ML-r2SCAN predicts that ordered Ba0.5Sr0.5Ga4Sb2O12 (P-1, no. 2) has an enthalpy of formation of -2.08 eV per atom.

ML-r2SCAN predicts that CrFe4Rh (F-43m, no. 216) has an enthalpy of formation of 0.03 eV per atom.

ML-r2SCAN predicts that BaCa2Zn4 (Immm, no. 71) has an enthalpy of formation of -0.22 eV per atom.

ML-r2SCAN+rVV10 predicts that Hf3Al3As3P10 (I-42m, no. 121) has an enthalpy of formation of -0.57 eV per atom.